Estimated by a model fitted to DFT

compound & method & remark & work of separation [J/m²] \\
\hline
Sm2O2Te(103) covered by CuAu(110) & ML-r2SCAN+rVV10 & this method failed a lab check: work of separation & 1.23 \\
P63/mmc NbSe2(0001) on P63/mmc YSF(0001) & ML-r2SCAN+rVV10 & this method failed a lab check: work of separation & 0.26 \\
Ca2SiO4(010) covered by YCo5(10-10) & ML-r2SCAN+rVV10 & this method failed a lab check: work of separation & 1.24 \\
MoN(10-10) covered by CoB(210) & ML-r2SCAN+rVV10 & - & 3.44 \\
Cmcm BaPd(010) on Fm-3m Ac(100) & ML-r2SCAN+rVV10 & - & 0.9 \\
YB2(10-11) covered by Ti3AlC2(0001) & ML-r2SCAN+rVV10 & - & 3.12 \\
WC(10-11) covered by TaS2(0001) & ML-r2SCAN+rVV10 & - & 2.08 \\
interface between RuAl(110) and CaO(001) & ML-r2SCAN+rVV10 & this method failed a lab check: a work of adhesion's change between two substrates & 1.06 \\
AlF3(01-12) covered by Sr3SnO(110) & ML-r2SCAN+rVV10 & this method failed a lab check: work of separation & 0.61 \\
Fd-3m TiW(111) [bcc (111)] on Fm-3m YB12(100) & ML-r2SCAN+rVV10 & - & 4.59 \\
Al4CO4(110) covered by Na3Sb(10-10) & ML-r2SCAN+rVV10 & - & 1.29 \\
interface between TiN(001) and β-silicon nitride-type Si3N4(10−10) & ML-r2SCAN+rVV10 & this method failed its lab check & 1.32 \\